A fitted model's guesses for real and hypothetical materials (not simulated directly).

Calculations on amorphous (SiO₂)₀.₉₈(P₂O₅)₀.₀₂ with ML-r²SCAN with HSE06's shift (remark: a learned potential made the glass; this method failed a lab check) yield a predicted band gap energy by the Tauc method of 8.05 eV.
With ML-r²SCAN with HSE06's shift, we obtain for amorphous La₂₃Sb₅₂Te₂₅ (remark: a learned potential made the glass; this method failed a lab check) a predicted band gap energy by the Tauc method of 0.96 eV.
Calculations on Sn₇₃Sr₂₇ glass with ML-r²SCAN with HSE06's shift (remark: a learned potential made the glass; this method failed a lab check) yield a predicted band gap energy by the Tauc method of 1.06 eV.
Calculations on amorphous Sn₂₁Sb₁₉Se₆₀ with ML-r²SCAN with HSE06's shift (remark: a learned potential made the glass; this method failed a lab check) yield a predicted band gap energy by the Tauc method of 1.15 eV.
With ML-r²SCAN with HSE06's shift, we obtain for amorphous Si60Ba29Ca11 oxynitride with 35% N (remark: a learned potential made the glass; this method failed a lab check) a predicted band gap energy by the Tauc method of 4.55 eV.
Calculations on amorphous As₂₇Te₄₄Se₂₉ with ML-r²SCAN with HSE06's shift (remark: a learned potential made the glass; this method failed a lab check) yield a predicted band gap energy by the Tauc method of 0.86 eV.
Calculations on amorphous (Ta₂O₅)₀.₅₂(La₂O₃)₀.₄₈ with ML-r²SCAN with HSE06's shift (remark: a learned potential made the glass; this method failed a lab check) yield a predicted band gap energy by the Tauc method of 5.07 eV.
Calculations on amorphous Si96Ta4 oxynitride with 85% N with ML-r²SCAN with HSE06's shift (remark: a learned potential made the glass; this method failed a lab check) yield a predicted band gap energy by the Tauc method of 3.92 eV.
With ML-r²SCAN with HSE06's shift, we obtain for amorphous Na77Ge23 oxynitride with 36% N (remark: a learned potential made the glass; this method failed a lab check) a predicted band gap energy by the Tauc method of 2.69 eV.
With ML-r²SCAN with HSE06's shift, we obtain for a-TeO₂–ZrO₂–TiO₂ (54 mol% TeO₂, 31 mol% ZrO₂, 15 mol% TiO₂) (remark: a learned potential made the glass; this method failed a lab check) a predicted band gap energy by the Tauc method of 3.74 eV.
Calculations on amorphous In98W2 oxide with ML-r²SCAN with HSE06's shift (remark: a learned potential made the glass; this method failed a lab check) yield a predicted band gap energy by the Tauc method of 2.09 eV.
Calculations on amorphous Al₀.₅₈Si₀.₄₂O₁.₂₄₄N₀.₃₁₁ with ML-r²SCAN with HSE06's shift (remark: a learned potential made the glass; this method failed a lab check) yield a predicted band gap energy by the Tauc method of 5.51 eV.
Calculations on amorphous Mg45Ba32Si23 oxide with ML-r²SCAN with HSE06's shift (remark: a learned potential made the glass; this method failed a lab check) yield a predicted band gap energy by the Tauc method of 5.06 eV.
Calculations on amorphous B₃₂Se₅₈S₁₀ with ML-r²SCAN with HSE06's shift (remark: a learned potential made the glass; this method failed a lab check) yield a predicted band gap energy by the Tauc method of 2.20 eV.
Calculations on amorphous (Y₂O₃)₀.₄₉₃(ZrO₂)₀.₅₀₇ with ML-r²SCAN with HSE06's shift (remark: a learned potential made the glass; this method failed a lab check) yield a predicted band gap energy by the Tauc method of 5.27 eV.
Calculations on amorphous Hf59Ge41 oxynitride with 50% N with ML-r²SCAN with HSE06's shift (remark: a learned potential made the glass; this method failed a lab check) yield a predicted band gap energy by the Tauc method of 3.36 eV.
With ML-r²SCAN with HSE06's shift, we obtain for amorphous Al46Si37Pb17 oxide (remark: a learned potential made the glass; this method failed a lab check) a predicted band gap energy by the Tauc method of 4.79 eV.
Calculations on amorphous In₁₆Se₉S₇₅ with ML-r²SCAN with HSE06's shift (remark: a learned potential made the glass; this method failed a lab check) yield a predicted band gap energy by the Tauc method of 1.85 eV.
With ML-r²SCAN with HSE06's shift, we obtain for amorphous (SiO₂)₀.₇₀₁(B₂O₃)₀.₂₄(P₂O₅)₀.₀₅₈ (remark: a learned potential made the glass; this method failed a lab check) a predicted band gap energy by the Tauc method of 8.06 eV.
With ML-r²SCAN with HSE06's shift, we obtain for amorphous Mg₆₂Si₈Te₄Se₂₆ (remark: a learned potential made the glass; this method failed a lab check) a predicted band gap energy by the Tauc method of 2.12 eV.
With ML-r²SCAN with HSE06's shift, we obtain for amorphous (HfO₂)₀.₇₀₁(Al₂O₃)₀.₂₂₁(Ta₂O₅)₀.₀₇₈ (remark: a learned potential made the glass; this method failed a lab check) a predicted band gap energy by the Tauc method of 5.13 eV.
With ML-r²SCAN with HSE06's shift, we obtain for amorphous In₅₁Ge₁₉Se₃₀ (remark: a learned potential made the glass; this method failed a lab check) a predicted band gap energy by the Tauc method of 0.36 eV.
Calculations on amorphous (Ta₂O₅)₀.₄₆₅(HfO₂)₀.₄₂₅(Bi₂O₃)₀.₁₁ with ML-r²SCAN with HSE06's shift (remark: a learned potential made the glass; this method failed a lab check) yield a predicted band gap energy by the Tauc method of 4.51 eV.
With ML-r²SCAN with HSE06's shift, we obtain for amorphous (ZnO)₀.₇₈₇(In₂O₃)₀.₀₉₃(SiO₂)₀.₁₂ (remark: a learned potential made the glass; this method failed a lab check) a predicted band gap energy by the Tauc method of 2.42 eV.